Approximate values from a learned model for known or invented materials (not first-principles results).

S4SiTcTl2 in R-3 was studied in ML-G0W0 with spin-orbit coupling, where its estimated band gap equals 1.6 eV.
S2SnTe3Y6 in C2/m was studied in ML-HSE06, where its estimated band gap equals 0.0 eV.
As2Bi4Cs4La4Np2S15 in C2/m was studied in ML-HSE06, where its estimated band gap equals 1.9 eV.
Within ML-HSE06, As4K6NbTl in Pnma is found to have an estimated band gap of 1.8 eV.